ML estimates (not first-principles results)

Q: What does ML-r2SCAN with hybrid band edges give for a film of amorphous TaN0.24O2.14 on WSe2 monolayer (remark: a learned potential made the glass; this method failed a lab check)?
A: The electron barrier is 0.14 eV.

Q: What does an ML model of a dielectric-dependent hybrid + spin-orbit coupling give for the β-Ga1.25Al0.75O3/β-Ga0.5Al1.5O3 heterojunction grown on β-Ga2O3(010) (remark: this method failed a lab check)?
A: The electron barrier from the first layer into the second is 0.69 eV.

Task: estimate the ML-HSE06 on a learned potential's paths result for B migration by the vacancy mechanism in PdTaBO6 in P-1 (charge: 3, path: the easiest).
Answer: migration barrier 2.62 eV

Task: estimate the ML-DFT-r2SCAN result for the (111) surface of La3GdO in Pm-3m.
Answer: surface energy 0.90 J/m2

Task: estimate the ML-DFT-r2SCAN result for a single germanium impurity atom in Cu in P63/mmc, No. 194.
Answer: heat of solution from its element 0.01 eV

Task: estimate the ML-HSE06 + spin-orbit coupling result for the InP0.125As0.875/In0.125Ga0.875As0.625Sb0.375 heterojunction grown on InAs(110) (remark: this method failed a lab check).
Answer: hole barrier from the first layer into the second -0.45 eV

Q: What does ML-r2SCAN with hybrid band edges give for a film of amorphous AlBO3 on 3C-SiC (remark: a learned potential made the glass; this method failed a lab check)?
A: The electron barrier is 3.20 eV.

Task: estimate the ML-r2SCAN+rVV10 result for K3PaGe2Te6 in P3, No. 143.
Answer: hole mass 1.86 m_e

Task: estimate the ML-r2SCAN+rVV10 result for Ca3Al2O6 in R-3m, No. 166.
Answer: mean electron mass 0.48 m_e

Task: estimate the ML-r2SCAN+rVV10 result for Ba5TeP4 in P3m1, No. 156 (remark: without LO-TO splitting).
Answer: top optical phonon 398 cm-1

Q: What does ML-r2SCAN+rVV10 give for Na (100)/SrMg2Sb2 (0001), fit 2 (remark: this method failed a lab check)?
A: The work of separation is 0.56 J/m².

Task: estimate the ML-DFT-r2SCAN result for KMgBi in P-4m2 (at 300 K).
Answer: isotopically pure lattice thermal conductivity 2.72 W/(m K)

Q: What does ML-DFT-r2SCAN give for indium-germanium-selenium-sulfur glass (13 at.% In, 50 at.% Ge, 17 at.% Se and 20 at.% S) (remark: a learned potential made the glass)?
A: The static dielectric constant is 24.4.

Task: estimate the ML-r2SCAN+rVV10 result for Rb2NpBr4F2 in Pm, No. 6.
Answer: mean electron mass 30 m_e

Task: estimate the ML-r2SCAN+U+rVV10 and PBEsol+U result for MnS2 in Fmm2, No. 42.
Answer: static permittivity 19.8

Task: estimate the ML-DFT-r2SCAN result for SrGd2BeO5 in Pna21, No. 33.
Answer: estimated band gap 4.17 eV

Task: estimate the ML-DFT-r2SCAN result for arsenic-tellurium-sulfur glass (44 at.% As, 45 at.% Te and 11 at.% S) (remark: a learned potential made the glass).
Answer: static dielectric constant 22.0

Q: What does ML-r2SCAN with HSE06 band edges give for MgPd on top of Si (001) (remark: this method failed a lab check)?
A: The electron barrier is 0.51 eV.

Task: estimate the ML-r2SCAN+rVV10 with HSE06 band edges result for Cr (110) on top of PbWO4 (101) (scheelite structure).
Answer: electron barrier 1.27 eV

Q: What does ML-DFT-r2SCAN give for Ti3V2CuIr2 in R32, No. 155?
A: The energy of formation is -0.58 eV/atom.

Task: estimate the ML-DFT-r2SCAN result for the Mo2Be3Ag2 (010) surface in Cmmm, No. 65.
Answer: surface energy 1.06 J/m2

Task: estimate the ML-DFT-r2SCAN result for crystalline W3Mo in contact with amorphous ZrO2 (remark: a learned potential made the glass).
Answer: unrelaxed work of separation 2.93 J/m²

Task: estimate the ML-r2SCAN+rVV10 result for amorphous Ta77Zr23 oxide (remark: a learned potential made the glass).
Answer: density 7.19 g/cm³

Task: estimate the ML-r2SCAN0 result for a neutral oxygen vacancy defect in Al17O21N3 in P1, No. 1 (μ_O at the O-rich limit).
Answer: defect formation energy 6.78 eV